Estimated by a model fitted to DFT

Task: estimate the surrogate HSE06 result for a complex of Be on the Hf site and an extra, interstitial O atom in baddeleyite-type HfO2 (remark: shallow levels aren't counted).
Answer: +1/0 level relative to the VBM 1.02 eV

Q: What does surrogate HSE06 give for a vacant As site paired with a single Hf atom replacing Ga at nearest-neighbour distance in zinc-blende GaAs?
A: The association energy for Hf_Ga(+1) + v_As(-1) → Hf_Ga–v_As(0) is 0.85 eV.

Task: estimate the ML-estimated HSE06 result for a complex of substitutional Fe on the Hf sublattice and a Co_i interstitial in Hf0.5Zr0.5O2 in hafnia's polar orthorhombic form, with Hf and Zr in alternate (001) planes.
Answer: binding energy for E_F pinned at mid-gap 0.95 eV

Q: What does ML-HSE06 give for substitutional C on the Zr site and a single Nb atom replacing Zr on neighbouring sites in monoclinic ZrO2?
A: The binding energy for C_Zr(-4) + Nb_Zr(-1) → C_Zr–Nb_Zr(-5) is -0.02 eV.

Task: estimate the ML-HSE06 result for the Al_In-Fe_In pair in bixbyite In2O3.
Answer: binding energy (positive if they attract) (between neutral defects) -0.01 eV

Q: What does ML-HSE06 give for C on the O sublattice as a nearest neighbour of the Sr_Ga substitutional defect in β-Ga2O3 in C2/m (remark: shallow levels aren't counted)?
A: The transition level above valence band (0/-1) is 3.48 eV.

Q: What does ML-predicted HSE06 give for the P_Ga-S_N complex in alpha-GaN (remark: shallow levels aren't counted)?
A: The +3/+1 thermodynamic level (from VBM) is 1.91 eV.

Q: What does surrogate HSE06 give for vacancy-mediated N_Te (V_Te partner), q = 0 in CdTe in F-43m (zinc-blende)?
A: The migration energy is 2.07 eV.

Task: estimate the ML-estimated HSE06 result for interstitial C next to interstitial Cr in diamond cubic Si.
Answer: energy lowering upon pairing, C_i(-1) + Cr_i(+1) → C_i–Cr_i(0) 2.08 eV

Q: What does ML-estimated HSE06 give for a B atom occupying a Ge site beside an Au_Ge substitution in SiGe, ordered as zinc blende (the real alloy is random)?
A: The binding energy (positive if they attract) (between neutral defects) is 0.29 eV.

Task: estimate the estimated HSE06 result for zinc at an aluminum site beside lutetium on the aluminum site in zinc-blende AlAs.
Answer: binding energy (positive if they attract) (Fermi level at the valence band's top) 0.09 eV

Q: What does ML-predicted HSE06 give for an extra, interstitial Mn atom beside Li on the Zn site in InGaZnO4 in P2/m (an ordered alloy)?
A: The binding energy of the 0 complex is 0.86 eV.

Task: estimate the ML-HSE06 result for the Y_Al-O_i complex in wurtzite AlN (remark: shallow levels aren't counted).
Answer: position of the 0/-2 level above the VBM 3.01 eV

Q: What does estimated HSE06 give for the C-on-Si substitution adjacent to Zr at a site normally held by Si in β-Si3N4 (remark: shallow levels aren't counted)?
A: The -1/-2 level, VBM-referenced is 3.86 eV.

Q: What does ML-predicted r2SCAN give for interstitial Mo atoms [+3] in wurtzite ZnO?
A: The rate-limiting migration barrier is 1.21 eV.

Task: estimate the estimated r2SCAN result for interstitially diffusing S in the 0 charge state in YF3 (orthorhombic).
Answer: migration energy 0.67 eV

Q: What does ML-estimated HSE06 give for the 1NN complex of the Ca_Al substitutional defect with Hf substituting for Al in α-Al2O3 (remark: shallow levels aren't counted)?
A: The transition level above valence band (0/-1) is 7.19 eV.

Task: estimate the surrogate HSE06 result for Cl on P's site next to Sc on Ga's site in zinc-blende GaP (remark: shallow levels aren't counted).
Answer: thermodynamic +1/0 level above the valence band 1.53 eV

Q: What does estimated HSE06 give for substitutional Zn on the Si site paired with La substituting for C at nearest-neighbour distance in 3C-SiC?
A: The complex binding energy, La_C(+3) + Zn_Si(0) → La_C–Zn_Si(+3) is 3.07 eV.

Task: estimate the ML-HSE06 result for a nearest-neighbor pair of a Cl_i interstitial and S in place of one Te atom in ZnTe in F-43m.
Answer: binding energy (Fermi level at the conduction band's bottom) 0.31 eV

Task: estimate the ML-estimated r2SCAN result for substitutional O on the Ge sublattice diffusing with a Ge vacancy, q = -2 in Ge (diamond-cubic).
Answer: migration barrier 1.19 eV

Task: estimate the ML-HSE result for a complex of interstitial vanadium and interstitial vanadium in B1 magnesium monoxide (remark: shallow levels aren't counted).
Answer: transition level ε(+5/+4) measured from the VBM 1.57 eV

Q: What does estimated HSE06 give for Ti on B's site next to W on B's site in bulk hexagonal BN?
A: The defect-pair binding energy for Ti_B(0) + W_B(0) → Ti_B–W_B(0) is 1.43 eV.

Task: estimate the ML-predicted HSE06 result for a nearest-neighbor pair of N in place of one O atom and In replacing a La atom in A-La2O3.
Answer: binding energy (positive if they attract) (In_La(0) + N_O(+3) → In_La–N_O(+3)) 1.06 eV